Rough figures, taken from calculations and perturbed at random

m-zirconia, vacancy on the Zr sublattice complexed with a H interstitial by approximate DFT-HSE06 (remark: the host may rearrange around v_Zr–H_i(0); the host may rearrange around v_Zr(-1); v_Zr can rearrange into a lower defect) -> binding energy (positive if they attract) (v_Zr(-1) + H_i(+1) → v_Zr–H_i(0)) 1.2 eV